compound & method & remark & effective work function [eV] \\
\hline
crystalline RuW on amorphous HfO2 & ML-DFT (r2SCAN) & a learned potential made the glass; this method failed a lab check & 4.22 \\
a-ZrO$_2$ with a Zr$_3$Tc metal gate & ML-DFT (r2SCAN) & a learned potential made the glass; this method failed a lab check & 3.71 \\
a-SiO$_2$ with a largely disordered Zn$_3$W metal gate & ML-DFT (r2SCAN) & a learned potential made the glass; this method failed a lab check & 4.04 \\
W3Sn on amorphous Al2O3 with 2 O/nm² between them & ML-DFT (r2SCAN) & a learned potential made the glass; this method failed a lab check & 4.59 \\
Cr3Y on amorphous ZrO2 & ML-DFT (r2SCAN) & a learned potential made the glass; this method failed a lab check & 3.61 \\
a-Al$_2$O$_3$ with a crystalline W$_3$AlC$_4$ metal gate & ML-DFT (r2SCAN) & a learned potential made the glass; this method failed a lab check & 4.05 \\
a-SiO$_2$ with an AgNi metal gate & ML-DFT (r2SCAN) & a learned potential made the glass; this method failed a lab check & 3.99 \\
a-ZrO$_2$ with a crystalline Rh$_3$Ni metal gate, interfacial oxygen 7 nm⁻² & ML-DFT (r2SCAN) & a learned potential made the glass; this method failed a lab check & 5.77 \\